crystal	symmetry	method	r2SCAN Eg w/o SOC [eV]
Cs2PbGeCl6	Fm-3m, no. 225	ML-r2SCAN meta-GGA	1.55
Ba3GeO	P63/mmc	ML-r2SCAN meta-GGA	0.52
C2H5BrN6PbS	P2_1/c, no. 14	ML-r2SCAN meta-GGA	3.37
Li2GaBO4	I-4	ML-r2SCAN meta-GGA	5.39
Hg16H18CdN12O2S2	P-1, no. 2	ML-r2SCAN meta-GGA	1.11
MgZn4Se5	P3m1, no. 156	ML-r2SCAN meta-GGA	1.97
RbH2Sb3O9	P1, no. 1	ML-r2SCAN meta-GGA	2.71
TeBr2FI	Pna2_1, no. 33	ML-r2SCAN meta-GGA	2.04
RbNaCe2YAt6Br5	P1	ML-r2SCAN meta-GGA	1.55
Ca4SbNS	Cmcm, no. 63	ML-r2SCAN meta-GGA	1.15
H6C2N7O2	P-1, no. 2	ML-r2SCAN meta-GGA	2.57
Rb3BaZn2F9	P-3m1, no. 164	ML-r2SCAN meta-GGA	5.26